Machine-learning estimates for possibly hypothetical materials (not calculations).

Compound & Symmetry & Theory & Remark & Highest-frequency Γ mode without LO–TO splitting [cm^-1] \\
\hline
K2 O1 & Fm-3m, No. 225 & ML-r²SCAN+rVV10 & without LO-TO splitting & 218 \\
As4 Si2 Sn1 & P-42m, No. 111 & ML-r²SCAN & without LO-TO splitting & 406 \\
Pd1 S35 W18 & P2₁, No. 4 & ML-r²SCAN+rVV10 & without LO-TO splitting & 451 \\
Ga1 O5 Sc1 Si1 & Pnma, No. 62 & ML-r²SCAN & without LO-TO splitting & 1064 \\
Be1 Se3 Zn2 & Cmc2₁, No. 36 & ML-r²SCAN & without LO-TO splitting & 488 \\
Ag1 Cu1 O1 & Cmcm, No. 63 & ML-r²SCAN+rVV10 & without LO-TO splitting & 634 \\
Ba12Gd2Tl3V6CrO36 & P-1 & ML-r²SCAN+U & without LO-TO splitting & 875 \\
Cd2 O8 Pb3 & C2/m, No. 12 & ML-r²SCAN & without LO-TO splitting & 580 \\